Machine-learning estimates, not calculations

{"formula": "film of Be (0001) on HfO₂ (101) (tetragonal zirconia structure)", "xc": "estimated r²SCAN+rVV10", "remark": "this method failed a lab check: a work of adhesion's change between two substrates", "work of separation W_sep [J/m2]": 1.2}
{"formula": "bcc Cr (100)/D03 LaMg₃ (110)", "xc": "estimated r²SCAN+rVV10", "work of separation W_sep [J/m2]": 2.2}